Surrogate-model predictions

cubic RhSi(110) grown on orthorhombic AlTaO₄(010) by ML-estimated r2SCAN+rVV10 (remark: this method failed a lab check: work of separation) → interfacial work of separation 1.1 J/m2
orthorhombic Co₂Si(100) grown on HfO₂(100) [Pca2₁] by ML-estimated r2SCAN+rVV10 (remark: this method failed a lab check: work of separation) → interfacial work of separation 2 J/m2
hexagonal TaSi₂(10-10) grown on cubic InP(110) by ML-estimated r2SCAN+rVV10 (remark: this method failed a lab check: work of separation) → interfacial work of separation 1.9 J/m2
tetragonal Ta₃B₂(100) grown on hexagonal MnSb(10-11) by ML-estimated r2SCAN+rVV10 → interfacial work of separation 3.4 J/m2
Ti(0001) on CoSi(110) (FeSi structure) by ML-estimated r2SCAN+rVV10 (remark: this method has passed no lab check, and failed one on pairs that react) → interfacial work of separation 4.2 J/m2
tetragonal WB(001) grown on tetragonal Ta₂Ni(101) by ML-estimated r2SCAN+rVV10 → interfacial work of separation 5.1 J/m2
hexagonal Tc(10-11) grown on hexagonal Ru(0001) by ML-estimated r2SCAN+rVV10 → interfacial work of separation 5.5 J/m2
orthorhombic YSi(111) grown on hexagonal WC(10-11) by ML-estimated r2SCAN+rVV10 → interfacial work of separation 3 J/m2
hexagonal PtSb(10-10) grown on tetragonal CoSn₂(100) by ML-estimated r2SCAN+rVV10 → interfacial work of separation 1.2 J/m2
R32 Ni3S2(10-11) on Pnma Sr2Sn(001) by ML-estimated r2SCAN+rVV10 (remark: this method failed a lab check: work of separation) → interfacial work of separation 1.3 J/m2
Rh(111)/IrSi(011) by ML-estimated r2SCAN+rVV10 (remark: this method has passed no lab check, and failed one on pairs that react) → interfacial work of separation 4 J/m2
cubic Ta(110) grown on cubic InTe(100) by ML-estimated r2SCAN+rVV10 → interfacial work of separation 2.4 J/m2